Surrogate-model predictions

- MgO [Fm-3m], complex of an interstitial Li atom and F substituting for O at nearest-neighbour separation: estimated HSE06 pair binding energy at total charge +2 -0.48 eV
- rutile SnO2, complex of Mg replacing a Sn atom and a K interstitial: surrogate HSE06 (remark: shallow levels aren't counted) ε(+1/0) − E_V 0.69 eV
- HfO2 [Pca21], nearest-neighbor pair of an Y atom occupying a Hf site and an As_Hf substitution: surrogate HSE06 equilibrium binding energy at the conduction band's bottom -0.19 eV
- wurtzite GaN, Ca_Ga substitution next to Hf substituting for Ga: surrogate HSE06 (remark: shallow levels aren't counted) +1/0 level, VBM-referenced 0.15 eV
- bixbyite In2O3 [Ia-3], single Ca atom replacing In as a nearest neighbour of Ca on the In sublattice: ML-predicted HSE06 (remark: shallow levels aren't counted) +1/0 level, VBM-referenced 0.64 eV
- wurtzite AlN, Li on Al's site next to a vacancy of Al: estimated HSE06 (remark: shallow levels aren't counted) -1/-2 ionization level above the VBM 2.27 eV
- silicon, Cr_Si bound to a nearest-neighbour Si vacancy in charge state -1: surrogate HSE06 migration barrier 1.44 eV
- zinc-blende GaSb, substitutional As on the Ga site next to an extra Na atom between lattice sites: estimated HSE06 binding energy (attraction positive) for As_Ga(0) + Na_i(+1) → As_Ga–Na_i(+1) 0.29 eV
- β-Ga2O3 [C2/m], As on O's site next to interstitial Li: estimated HSE06 pair binding energy at total charge +6 -1.33 eV
- bulk hexagonal BN, chlorine replacing a nitrogen atom next to oxygen on the nitrogen site: surrogate HSE06 (remark: shallow levels aren't counted) transition level below conduction band (+2/+1) 3.06 eV
- ZrO2 [P42/nmc], Ba migration by the interstitial mechanism, tetragonal, charge +2: ML-HSE06 migration barrier 2.03 eV
- Al2O3 [R-3c], Fe migration by the interstitial mechanism, corundum, charge +4: estimated r2SCAN energy barrier for diffusion (excluding formation) 4.25 eV
- beta-Si3N4 [P63/m], Ge_Si substitutional defect immediately neighbouring the P_Si substitutional defect: ML-HSE06 (remark: shallow levels aren't counted) transition level for +1/-1 relative to the VBM 3.9 eV
- SiO2, H_i, q = +1, α-quartz: ML-predicted r2SCAN long-range migration barrier 0.43 eV
- zinc-blende GaAs, Nb atom occupying a Ga site paired with interstitial Na: ML-predicted HSE06 (remark: shallow levels aren't counted) +2/+1 level, VBM-referenced 0.33 eV
- bixbyite Y2O3, nearest-neighbor pair of a V_Y vacancy and a Zn_Y substitution: ML-HSE06 (remark: shallow levels aren't counted) energy of the -1/-2 transition below the conduction band bottom 3.48 eV